Estimates from a network trained on simulations for known or invented materials:

## cubic HgZn3Te4 (P-43m), point defect Ga_Zn, defect formation energy minimized over growth conditions
ML-r2SCAN+rVV10 with HSE06 band edges results
remark: further charges may be stable
ΔH_f (E_F = E_VBM + E_g/2): 0.34 eV

## triclinic CaPbO3 (P-1), point defect Zn_Ca, defect formation energy minimized over growth conditions
ML-r2SCAN with HSE06 band edges results
remark: further charges may be stable
ΔH_f (E_F = E_VBM + E_g/2): 0.62 eV

## trigonal MoSeS (P-3m1), point defect Re_Mo, defect formation energy minimized over growth conditions
ML-r2SCAN+rVV10 with HSE06 band edges results
remark: further charges may be stable
ΔH_f (E_F = E_VBM + E_g/2): 0.66 eV

## tetragonal Li3Re5Ag2O20 (P-42m), point defect N_O, defect formation energy minimized over growth conditions
ML-r2SCAN with HSE06 band edges results
remark: further charges may be stable
ΔH_f (E_F = E_VBM + E_g/2): 3.68 eV

## LiIn4P3TeS (R3m), interstitial Pd
an ML model of the study of a defect (r2SCAN, against HSE06's band edges) results
remark: further charges may be stable
ΔH_f of the defect at E_F = E_VBM + E_g/2 in its most favorable growth limit: 1.46 eV

## GeO2 (Pbcn), H on O's site, in the growth that favours it most
ML-r2SCAN with HSE06 band edges results
remark: further charges may be stable
ΔH_f (E_F = E_VBM + E_g/2): 0.27 eV

## rhombohedral La2SeO2 (R3m), point defect As_O, defect formation energy minimized over growth conditions
ML-r2SCAN+rVV10 with HSE06 band edges results
remark: further charges may be stable
ΔH_f (E_F = E_VBM + E_g/2): 2.24 eV

## tetragonal Al4C2SeS (I-4), point defect Cr_Al
an ML model of the study of a defect (r2SCAN, against HSE06's band edges) results
remark: further charges may be stable
ΔH_f of the defect at E_F = E_VBM + E_g/2 in its most favorable growth limit: 2.05 eV